Surrogate-model predictions

- beta-Ga2O3 in C2/m, Cu on Ga's site next to Li on Ga's site: ML-HSE06 hybrid DFT binding energy (positive if they attract) (Cu_Ga(0) + Li_Ga(-2) → Cu_Ga–Li_Ga(-2)) 0.41 eV